# ML estimates

Formula; Symmetry; Functional; Remark; Result
SbAsSe₄; No. 5; ML-r2SCAN+rVV10; -; average electron effective mass 0.37 mₑ
V₂RhIr₅ (104); No. 123; ML-DFT (r2SCAN); -; E_vac − EF 5.17 eV
Pm-3m RuAl(100) on I4/mmm SnF4(001); -; ML-r2SCAN+rVV10 with HSE06 band edges; this method failed a lab check; n-type Schottky barrier height 0.00 eV
MnCuB (001); No. 63; ML-DFT (r2SCAN); -; surface energy 2.15 J/m²
Mg₈Cd₄Zn₃SnS₁₆; No. 119; ML-DFT (r2SCAN); -; ΔHf -1.21 eV per atom
4H-SiC(000-1) with a ScPt overlayer; -; ML-r2SCAN with HSE06 band edges; this method failed a lab check; n-type Schottky barrier height 1.68 eV
interface of LaAlₓLu₁₋ₓO₃ (x = 0.75) with NaNbO₃ grown on SrTiO₃(001); -; an ML model of a dielectric-dependent hybrid + spin-orbit coupling; this method failed a lab check; conduction band offset Ec(NaNbO₃) − Ec(LaAl₀.₇₅Lu₀.₂₅O₃) -2.90 eV
BeCdGe₂P₄; No. 121; ML-DFT (r2SCAN); -; ΔHf -0.19 eV per atom